Li4SrN2 [I41/amd] by ML-DFT-HSE06 -> predicted band gap 1.75 eV